Surrogate-model predictions

Q: What does ML-estimated HSE06 give for an extra, interstitial iron atom beside a silver atom occupying an aluminum site in α-Al2O3 (R-3c) (remark: shallow levels aren't counted)?
A: The transition level above valence band (-1/-2) is 5.9 eV.